Surrogate-model predictions

| crystal | symmetry | case | method | remark | result |
|---|---|---|---|---|---|
| zinc-blende ZnTe | - | Be_i defect and Ga at a site normally held by Zn on neighbouring sites | surrogate HSE06 | shallow levels aren't counted | transition level for +3/+1 relative to the VBM 0.9 eV |
| β-Si3N4 | P63/m | complex of Re on the Si sublattice and the O interstitial at nearest-neighbour separation | ML-predicted HSE06 | shallow levels aren't counted | +1/0 charge-state transition energy above the VBM 1.22 eV |
| cubic CeO2 | - | nearest-neighbor pair of Ti in place of one Ce atom and Ge substituting for Ce | ML-estimated HSE06 | shallow levels aren't counted | +3/+2 level, VBM-referenced 0.51 eV |
| zinc-blende InP | - | Cl_P-K_i complex | ML-HSE06 | shallow levels aren't counted | transition level above valence band (+3/+1) 0.76 eV |
| α-Al2O3 | - | Be_Al substitution next to Cl in place of one O atom | ML-HSE06 | shallow levels aren't counted | energy of the +2/+1 transition above the valence band top 0.79 eV |
| beta-Ga2O3 | C2/m | Ga_i defect immediately neighbouring interstitial Na | surrogate HSE06 | shallow levels aren't counted | thermodynamic charge transition level (+4/+2) from the valence band 3.22 eV |
| cuprite (Cu2O) | - | C_Cu-Te_O pair | ML-predicted HSE06 | shallow levels aren't counted | ε(+2/+1) referenced to the valence band edge 0.06 eV |
| wurtzite ZnO | P63mc | N_O substitutional defect and the Cl interstitial on neighbouring sites | estimated HSE06 | shallow levels aren't counted | thermodynamic charge transition level (+1/0) from the valence band 0.71 eV |
| hafnon (hafnium(IV) silicate) | - | substitutional Mn on the Hf site paired with interstitial vanadium | ML-estimated HSE | shallow levels aren't counted | (0/1-) thermodynamic transition level above the valence band edge 4.53 eV |
| cubic diamond (C) | - | N atom at an interstitial site beside Al in place of one C atom | surrogate HSE06 | shallow levels aren't counted | location of ε(0/-1) above the valence band edge 3.18 eV |
| monoclinic ZrO2 | - | Fe_Zr-V_O complex | surrogate HSE06 | shallow levels aren't counted | transition level above valence band (+3/+2) 0.33 eV |
| 4H-SiC | P63mc | P at a site normally held by C in the first coordination shell of a single Fe interstitial | ML-estimated HSE06 | shallow levels aren't counted | thermodynamic +2/+1 level above the valence band 1.48 eV |
| HfZrO4 | Pc | nearest-neighbour pair of an extra Hf atom between lattice sites and one O atom in an interstitial position, an ordered alloy | ML-predicted HSE06 | shallow levels aren't counted | -3/-4 level, VBM-referenced 5.32 eV |
| w-AlN | - | first-neighbour pair formed by N at an interstitial site and the Mn_i defect | surrogate HSE06 | shallow levels aren't counted | transition level above valence band (-1/-2) 4.88 eV |
| crystalline InGaZnO4, with Ga and Zn ordered in rows | - | Mg_In-W_Ga pair | ML-HSE06 | shallow levels aren't counted | +1/0 charge-state transition energy above the VBM 2.87 eV |
| rhombohedral LaAlO3 | - | Na_La-C_i pair | ML-HSE06 | shallow levels aren't counted | transition level above valence band (-3/-4) 4.69 eV |
| zinc-blende BN | - | F on N's site next to interstitial H | ML-HSE06 | shallow levels aren't counted | +1/0 charge-state transition energy above the VBM 4.67 eV |
| rutile SnO2 | P42/mnm | C on O's site next to Zn on Sn's site | surrogate HSE06 | shallow levels aren't counted | ε(+4/+2) above the valence band maximum 1.4 eV |
| sinoite (Si2N2O) | - | nearest-neighbor pair of Lu at a Si site and C replacing a N atom | estimated HSE06 | shallow levels aren't counted | position of the +3/+2 level above the VBM 0.2 eV |
| α-quartz SiO2 | - | As replacing a Si atom next to a K interstitial | estimated HSE06 | shallow levels aren't counted | energy of the +2/+1 transition above the valence band top 2.9 eV |
| polar orthorhombic HfO2 | - | single Lu atom replacing Hf immediately neighbouring the Cu_i defect | ML-HSE06 | shallow levels aren't counted | transition level above valence band (+2/+1) 0.68 eV |
| zinc-blende ZnS | F-43m | nearest-neighbour configuration of the O interstitial and the S monovacancy | estimated HSE06 | shallow levels aren't counted | position of the 0/-2 level above the VBM 2.57 eV |
| rock-salt MgO | - | Li on Mg's site next to interstitial F | surrogate HSE06 | shallow levels aren't counted | transition level for -1/-2 relative to the VBM 1.88 eV |
| α-GaN | - | F_i defect with the S_N substitutional defect as its nearest neighbour | ML-estimated HSE06 | shallow levels aren't counted | transition level above valence band (+2/0) 0.26 eV |